compound & space group & functional & bulk resistivity × electron mean free path [×10⁻¹⁶ Ω m²] \\
\hline
Cu$_{3}$NiCa$_{2}$Ge$_{4}$ & #115 & ML-r²SCAN & 11.4 \\
ZnMgGdLa$_{2}$ & #187 & ML-r²SCAN & 24.7 \\
RhPt$_{12}$P$_{3}$ & #123 & ML-r²SCAN & 15.7 \\
Zn$_{4}$Ru$_{4}$Ca$_{3}$ & #71 & ML-r²SCAN & 19.8 \\
Ca$_{3}$AsS$_{2}$ & #71 & ML-r²SCAN & 31.7 \\
Ga$_{10}$NiY$_{2}$ & #139 & ML-r²SCAN & 27.6 \\
Ga$_{4}$RuRh$_{3}$La$_{2}$ & #115 & ML-r²SCAN & 18.9 \\
Zn$_{8}$Au$_{3}$ & #71 & ML-r²SCAN & 11.5 \\